At the ML-r2SCAN+rVV10 level, InZn₂LiTe₄ in I-42m, #121 shows a cohesive energy including spin-orbit coupling of 2.67 eV/atom.
According to ML-r2SCAN meta-GGA, CaGd₂Si₂PtO₁₁ in P-1, #2 has a molecular-field ordering temperature of 10.7 K.
At the ML-r2SCAN meta-GGA level, IrInScO₆ in P-31c, #163 shows an A_U of 0.33.
At the ML-r2SCAN meta-GGA level, GaIrPd₂ in C2, #5 shows an interband ε_2 at 5 eV of 6.84.
According to ML-r2SCAN+rVV10 and r2SCAN, SrBaZnSb2 in Cmc21 has a polaron binding energy E_p (holes) of 11.5 meV.
At the ML-r2SCAN meta-GGA level, Mg4Ga2Sn3 in P-1 shows a lowest plasma frequency ω_p of 5.81 eV.
According to ML-r2SCAN+rVV10, MnPoH₅C₄Br₂ in I-4m2, #119 has a maximum magnetic moment on an individual atom of 4.2 μB.
At the ML-r2SCAN meta-GGA level, Ti₂Si in P4/mmm, #123 shows an interband ε_2 at 2 eV of 21.7.
According to ML-r2SCAN meta-GGA, Sc₅C₄N in Immm, #71 has a free-carrier plasma energy without interband screening of 3.13 eV.
At the ML-r2SCAN meta-GGA level, In₂SrAs₂O₇ in R32, #155 shows a m*_DOS (electrons) of 1.47 m0.
According to ML-r2SCAN+U shifted to the HSE06 gap, Fe₃B₄O₆F₆ in R3m, #160 has a Δn at 589 nm of 0.033.
At the ML-r2SCAN meta-GGA level, PdNiIn₆Hf₄ in Aem2, #39 shows a density of states at the Fermi level of 0.423 per eV per atom.
At the ML-r2SCAN meta-GGA level, Cr₂CaSrO₈ in Fmm2, #42 shows a predicted min. direct gap (incl. SOC) of 2.78 eV.
According to ML-r2SCAN+rVV10, Fe(110)/monoclinic tungsten trioxide-type WO₃(010) has a vertical distance across the interface of 1.15 Å.
According to ML-r2SCAN+rVV10, Ar(111) [Fm-3m] deposited on Mg₂Sn(110) [Fm-3m] has a dipole-induced potential shift at the interface of -0.31 eV.
At the ML-r2SCAN shifted to the HSE06 gap level, AlLuCs₂F₈ in P-1, #2 shows a refractive index extrapolated to infinite wavelength of 1.462.
At the ML-r2SCAN meta-GGA level, CaB12F12 in C2/c shows a reflectivity below the band gap of 0.0458.
At the ML-r2SCAN meta-GGA level, Ca2Cu12Ga5 in R-3m shows an interband ε_2 at 1.25 eV of 36.5.
At the ML-r2SCAN meta-GGA level, SrMgPtCo2 in Imm2 shows an elastic stiffness constant C11 of 128 GPa.
At the ML-r2SCAN shifted to the HSE06 gap level, Zn₃Am₃PuLi₂O₁₈ in P312, #149 shows an ordinary refractive index at 589 nm of 2.62.
At the ML-r2SCAN meta-GGA level, a (010)-oriented BiBa₂RbO₅ surface in Immm, #71 shows a predicted E_gap at the surface of 1.51 eV.
At the ML-r2SCAN meta-GGA level, Ca2Rh3ZnGa4 in P-4m2 shows an elastic stiffness constant C44 of 31.8 GPa.
According to ML-r2SCAN meta-GGA, V₂Ir₂C₃ in C2/m, #12 has a free-carrier plasma energy without interband screening of 3.90 eV.
According to ML-r2SCAN+rVV10 and r2SCAN, CsCaBr3 in Pnma has a highest LO frequency of the IR-active modes of 247 1/cm.